Predictions of a model fitted to DFT for materials that may not exist (not calculations):

ML-r2SCAN+rVV10 predicts that an Al(001)/MgB-terminated MgB2(10−14) (aluminium diboride type) stack (remark: this method failed a lab check) has a reversible work per unit area to separate the interface into two free surfaces of 2.02 J/m2.